WRb$_2$O$_2$F$_4$ in P2$_1$/m / ML-r²SCAN / A$_U$ 1.00